Machine-learning estimates, not calculations

Calculations on the FeRh(110)/Ni2Ge(100) interface with ML-r2SCAN+rVV10 yield a work of interfacial separation of 3.4 J/m².

Calculations on the LaRhO3(100)/YScO3(001) interface with ML-r2SCAN+rVV10 yield a work of interfacial separation of 3.3 J/m².

With ML-r2SCAN+rVV10, we obtain for P4/mcc NbTe4(111) on Pnma BaCu2S2(001) (remark: this method failed a lab check: work of separation) a work of interfacial separation of 0.9 J/m².

Calculations on the Pd20Te7(01-12)/YSe(100) interface with ML-r2SCAN+rVV10 yield a work of interfacial separation of 2.1 J/m².

Calculations on the Sr(10-11)/Mg3NF3(100) interface with ML-r2SCAN+rVV10 (remark: this method failed a lab check: work of separation) yield a work of interfacial separation of 0.6 J/m².

Calculations on the Cu2SnTe3(121)/Pd2Si(11-21) interface with ML-r2SCAN+rVV10 yield a work of interfacial separation of 1.4 J/m².

With ML-r2SCAN+rVV10, we obtain for the Ag(111)/FePt(101) interface a work of interfacial separation of 2.6 J/m².

Calculations on the Zr(0001)/AgAlSe2(103) interface with ML-r2SCAN+rVV10 (remark: this method failed a lab check: work of separation) yield a work of interfacial separation of 2.5 J/m².

With ML-r2SCAN+rVV10, we obtain for R-3m Pt3Te4(0001) on I4/mmm XeF2(101) (remark: this method failed a lab check: work of separation) a work of interfacial separation of 0.2 J/m².

With ML-r2SCAN+rVV10, we obtain for the Al(111)/monoclinic BiVO4(11-1) interface (remark: this method failed a lab check: work of separation) a work of interfacial separation of 1.2 J/m².

Calculations on ZrSi2(001) covered by Y(0001) with ML-r2SCAN+rVV10 (remark: this method has passed no lab check, and failed one on pairs that react) yield a work of separation (WoS) of 2.8 J/m².

With ML-r2SCAN+rVV10, we obtain for the Al(100)/RhTe(10-10) interface a work of interfacial separation of 1.6 J/m².

With ML-r2SCAN+rVV10, we obtain for the Co2AlSi2(0001)/K2O(111) interface (remark: this method failed a lab check: work of separation) a work of interfacial separation of 0.7 J/m².

Calculations on the Ag3Sn(001)/Cu3AsS4(110) interface with ML-r2SCAN+rVV10 (remark: this method failed a lab check: work of separation) yield a work of interfacial separation of 0.7 J/m².

Calculations on the FeNi(100)/ZnGa2O4(110) interface with ML-r2SCAN+rVV10 (remark: this method failed a lab check: work of separation) yield a work of interfacial separation of 2.2 J/m².

With ML-r2SCAN+rVV10, we obtain for the Ta2Ni(211)/Ir2P(100) interface a work of interfacial separation of 6.8 J/m².

With ML-r2SCAN+rVV10, we obtain for P4/nmm TaMoN(001) on Fm-3m PbS(100) (remark: this method failed a lab check: work of separation) a work of interfacial separation of 1.4 J/m².

Calculations on the Al(111)/MgPdF6(01-12) interface with ML-r2SCAN+rVV10 (remark: this method failed a lab check: work of separation) yield a work of interfacial separation of 4.1 J/m².

With ML-r2SCAN+rVV10, we obtain for the Zr(0001)/InP(111)B interface (remark: this method failed a lab check: work of separation) a work of interfacial separation of 3.3 J/m².

Calculations on the AlB2(10-11)/hexagonal Co(10-11) interface with ML-r2SCAN+rVV10 yield a work of interfacial separation of 3.9 J/m².

Calculations on Fm-3m Pt(110) on P63/mmc CaIn2P2(0001) with ML-r2SCAN+rVV10 (remark: this method failed a lab check: work of separation) yield a work of interfacial separation of 3.2 J/m².

With ML-r2SCAN+rVV10, we obtain for the SrPd5(10-10)/BaAl2O4(0001) interface (remark: this method failed a lab check: work of separation) a work of interfacial separation of 1.6 J/m².

With ML-r2SCAN+rVV10, we obtain for the Zr5Si3(10-11)/Sc5Ge3(10-10) interface a work of interfacial separation of 3 J/m².

Calculations on the SrO2(001)/Hf2N2S(01-11) interface with ML-r2SCAN+rVV10 yield a work of interfacial separation of 0.9 J/m².